# Surrogate-model predictions for real and hypothetical materials (not calculations)

formula & space group & system & theory & remark & result \\
\hline
monocalcium aluminate (CaAl$_{2}$O$_{4}$) & P6$_{3}$22 & (10$\bar{1}$0) surface, from the bulk band edges & ML-DFT-HSE06 & - & ionization energy 7.49 eV \\
WMoSe$_{4}$ & Cmm2 & interstitial H (H$_{\mathrm{i}}$) & ML-r2SCAN+rVV10 with HSE06 band edges & further charges may be stable & (0/+) defect level above the top of the valence band 1.08 eV \\